## orthorhombic distrontium silicide (Sr2Si) (space group Pnma, orthorhombic)
ML-optB88-vdW results
predicted smallest direct gap: 0.43 eV

## tetragonal NdYLuH3O3 (space group P-4, tetragonal)
ML-hybrid DFT (HSE06) results
remark: 4f levels left out
predicted smallest direct gap: 4.61 eV

## tetragonal CuAlSn2P4 (space group I-42m, tetragonal)
ML-r²SCAN+rVV10 results
predicted smallest direct gap: 0.78 eV

## orthorhombic Ra2HClO6 (space group Pmmn, orthorhombic)
ML-hybrid DFT (HSE06) results
predicted smallest direct gap: 6.07 eV

## tetragonal CdIn4As4Te (space group I-4, tetragonal)
ML-r²SCAN+rVV10 results
predicted smallest direct gap: 0.17 eV

## Suzuki-type Li6CoCl8
ML-hybrid DFT (HSE06) results
predicted smallest direct gap: 4.42 eV

## tetragonal ordered Rb0.5K0.5ZnAs (space group P4mm, tetragonal)
ML-r²SCAN+rVV10 results
predicted smallest direct gap: 0.58 eV

## monoclinic CsScF4 (space group P2_1, monoclinic)
ML-hybrid DFT (HSE06) results
predicted smallest direct gap: 8.63 eV

## rhombohedral Rb4ZnBr6 (space group R-3c, rhombohedral)
ML-r²SCAN+rVV10 results
predicted smallest direct gap: 4.04 eV

## triclinic Li2SiSeO2 (space group P-1, triclinic)
ML-r²SCAN+rVV10 results
predicted smallest direct gap: 4.16 eV

## monoclinic C8H2Br4S2 (space group C2/c, monoclinic)
ML-r²SCAN+rVV10 results
predicted smallest direct gap: 2.80 eV

## tetragonal CsRb2TaPo4 (space group I-42m, tetragonal)
ML-r²SCAN+rVV10 results
predicted smallest direct gap: 1.37 eV